| compound | symmetry | functional | highest polar longitudinal frequency [cm-1] |
|---|---|---|---|
| Zn$_{3}$CdO$_{4}$ | Cmmm | ML-DFT-r2SCAN | 540 |
| LuZrF7 | P21 | ML-DFT-r2SCAN | 658 |
| GaOBr | P2$_{1}$/c | ML-r2SCAN+rVV10 and r2SCAN | 756 |
| Mg$_{2}$BeCuO$_{7}$ | P$\bar{1}$ | ML-r2SCAN+U and HSE06 | 1059 |
| Ba$_{2}$P$_{2}$TeO$_{9}$ | P$\bar{1}$ | ML-DFT-r2SCAN | 1172 |
| Ca2CdWO6 | No. 14 | ML-r2SCAN+U and HSE06 | 778 |
| Sr$_{4}$TeSe$_{2}$S | Imma | ML-r2SCAN+rVV10 and r2SCAN | 238 |
| Al$_{2}$SnS | I$\bar{4}$2d | ML-r2SCAN+rVV10 and r2SCAN | 415 |
| BaAsP | I2$_{1}$2$_{1}$2$_{1}$ | ML-DFT-r2SCAN | 373 |
| Cs2RhF6 | P-3m1 | ML-r2SCAN and HSE06 | 616 |
| K$_{2}$Ca$_{7}$H$_{6}$S$_{2}$N$_{6}$ | P2$_{1}$/c | ML-DFT-r2SCAN | 3413 |
| GdLaV2O8 | I-4m2 | ML-DFT-r2SCAN | 947 |
| Sr3Al2P4 | C2/c | ML-DFT-r2SCAN | 438 |
| Ba$_{3}$NiSb$_{2}$O$_{9}$ | C2/c | ML-r2SCAN+U and HSE06 | 763 |
| LiMgAl$_{3}$TiSi$_{2}$O$_{12}$ | P2$_{1}$ | ML-DFT-r2SCAN | 1146 |
| LiHo$_{2}$Cl$_{5}$ | C2/c | ML-DFT-r2SCAN | 327 |